Estimates, from a fitted model

Columns: ML-estimated a-axis lattice constant [Å]; ML-estimated Debye temperature [K]; ML-estimated fusion temperature [K]; ML-estimated average atomic volume [Å³]; ML-estimated ΔH_f [eV atom⁻¹]
LuEu$_2$ intermetallic [P6$_3$/mmc] 5.089, 129, 1200, 41.3, -0.07
Ni$_{0.94}$Sn$_{0.06}$ intermetallic [Fm$\bar{3}$m] 5.982, 427, 1600, 11.30, -0.04
Rb5CoSO2 [P4/mmm] 6.71, 169, 990, 30.1, -1.21
ScFeSn intermetallic [I4/mmm] 5.759, 332, 1500, 18.43, -0.46
P$_{10}$In$_6$N [P$\bar{3}$1m] 8.37, 293, 1100, 20.8, -0.20
Mn$_{2.97}$Ni$_{0.03}$Pt intermetallic [Pm$\bar{3}$m] 3.752, 338, 1700, 14.03, -0.32
PdRhZnAl intermetallic [Fm$\bar{3}$m] 5.884, 375, 1700, 13.70, -0.80
Nd$_2$MgNiO$_6$ (neodymium magnesium nickel oxide) [R$\bar{3}$] 5.693, 474, 1900, 11.22, -2.82
Ce$_2$Ir$_2$Sn intermetallic [P4/mbm] 7.83, 201, 1700, 22.3, -0.81
V$_4$Cu$_2$O (vanadium copper oxide) [Fd$\bar{3}$m] 9.35, 423, 1600, 12.01, -0.59
Ti(CoGe)$_6$ [P6/mmm] 5.065, 485, 1400, 12.93, -0.30
Mg1.13Ti0.87N2 [Fm-3m] 4.175, 730, 2200, 10.06, -1.45
Cs$_2$CoO$_2$F [Fm$\bar{3}$m] 6.67, 185, 1000, 22.3, -1.88
GaCu(HfN)4 [P-43m] 4.826, 385, 2200, 12.62, -1.41
Hf0.4Ti0.6NiSn [F-43m] 6.051, 384, 1600, 17.91, -0.63
Br$_4$K$_2$RuSi$_2$ [I4/mmm] 9.53, 169, 810, 28.5, -1.13
Ni$_3$Se$_2$Zn$_2$ [R$\bar{3}$m] 5.625, 264, 1100, 15.11, -0.42
TaFeTiO6 [P42/mnm] 4.580, 555, 1800, 10.98, -2.77
WNbV intermetallic [Im$\bar{3}$m] 3.261, 320, 2500, 15.96, -0.05
BaFeGa$_{0.94}$La$_{0.06}$O$_4$ [P6$_3$] 6.68, 364, 1700, 15.51, -2.39
Sr5Ga9 [R-3m] 4.533, 275, 1300, 26.1, -0.44
TbAl9Pt4Si6 [P42/nmc] 7.45, 401, 1500, 16.47, -0.66
Mn0.29Fe0.71NiGe [P63/mmc] 4.202, 347, 1200, 12.46, -0.27
SbO$_4$ [P4/mcc] 5.293, 344, 770, 13.70, -0.66